Rough figures, taken from calculations and perturbed at random.

Result for the sodium-nitrogen pair (Na$_\text{Zn}$–N$_\text{O}$) in B4 zinc oxide (remark: the host may rearrange around N_O(+3); a level of Na_Zn may be missing), approximate PBE0 level, pair binding energy for (N$_\text{O}$–Na$_\text{Zn}$)$^{2+}$ formed from N$_\text{O}^{3+}$ + Na$_\text{Zn}^{-}$ (positive if bound): about 2.19 eV.
Note on monolayer BiOBr on Pb(110): ideal work of separation (unrelaxed) with approximate r²SCAN+rVV10 is about 0.2 J m-2.
With exchange and correlation described by approximate r²SCAN+rVV10 with HSE06 band edges, the n-type Schottky barrier for the fluorite-type NiSi$_{2}$(111)/hexagonal Nd$_{2}$O$_{3}$(0001) contact (remark: this method failed a lab check: a barrier's change between two metals on one substrate; 4f levels left out) is about 0.1 eV.
Modelling 1L-HfSSe/1L-Sb$_{2}$Te$_{3}$ with approximate r²SCAN+rVV10 with HSE06 band edges, one finds that the conduction band offset (HfSSe relative to Sb$_{2}$Te$_{3}$) is -0.27 eV.
This section concerns Ta alloyed with N (T = 600 K), whose intergranular segregation free energy in approximate r2SCAN meta-GGA is -0.8 eV.
